Surrogate-model predictions

{"formula": "R-3 YI3(0001) on R-3m Bi2Te2Se(0001)", "xc": "ML-r²SCAN+rVV10", "work of separation [J/m²]": 0.2}
{"formula": "Bi₂TeO₅(100) [Aem2] on top of Bi₂Al₄O₉(100) [Pbam]", "xc": "ML-r²SCAN+rVV10", "work of separation [J/m²]": 0.2}